# ML estimates for real and hypothetical materials

ML-r2SCAN gives a neutral Hf vacancy defect (VHf) in Hf₃ZrO₄ in No. 221 (Hf-rich) a change in net magnetic moment of 0.00 μ_B. ML-HSE06 gives a N dopant on an O site (NO) in Cd₄OS₃ in No. 31 (remark: further charges may be stable) an Ec − ε(0/-) of 0.79 eV. ML-r2SCAN with spin–orbit coupling predicts that Li₂Bi₂IBr₇ in No. 15 has a linear spin-splitting coefficient for holes of 0.0000 eV Å. ML-r2SCAN predicts that LaCa₄Ga₂ in No. 65 has an interband part of Im ε(ω) at a photon energy of 1.25 eV of 23.1. ML-r2SCAN gives Zr₂Sc₃Rh in No. 194 a Q_LSP (−ε′/ε″) at 633 nm of 0.09. ML-r2SCAN predicts that Y3CaAl8 in R3m has a longitudinal acoustic velocity of 6.66 km s⁻¹. ML-r2SCAN predicts that TbIrSi2 in Immm has a bare conduction-electron plasma energy Ep of 3.40 eV. ML-r2SCAN predicts that Ni₂Se in No. 63 has an interband part of Im ε(ω) at a photon energy of 0.5 eV of 47. ML-r2SCAN gives LaScAs in No. 129 a density of states at the Fermi level of 0.529 per eV per atom. ML-r2SCAN+rVV10 gives HfOSe in No. 87 an atomization energy per atom of 6.75 eV/atom. ML-r2SCAN with spin–orbit coupling gives C₃H₃BrOSe₂ in No. 14 a VB spin splitting of 0.00 meV. ML-r2SCAN gives TlAs₂BiP₄ in No. 123 an atomization energy per atom of 2.83 eV/atom. ML-r2SCAN gives Ru₂NbGe in No. 123 an interband part of Im ε(ω) at a photon energy of 1.25 eV of 18.7. ML-r2SCAN gives Ca₆ZnGe₂ in No. 189 a crystallographic density Dx of 2.90 g/cm^3. ML-r2SCAN predicts that CaRu₂WN in No. 63 has an interband part of Im ε(ω) at a photon energy of 3 eV of 18.0. ML-r2SCAN predicts that Ca₇In₂Au₂ in No. 44 has an atomization energy per atom of 2.94 eV/atom.